# Values estimated by a neural network for real and hypothetical materials

With ML-DFT-r2SCAN, we obtain for the (01-13) surface of Be2In3GaO8 (P3m1) an E_surf of 1.19 J m⁻².

With ML-DFT-r2SCAN, we obtain for amorphous SiO2/HfO2 with an oxide layer of 50% Tb and 50% Tm (remark: a learned potential made the glass; this method failed a lab check; the HfO2 is largely crystalline) a change in threshold voltage of -0.329 V.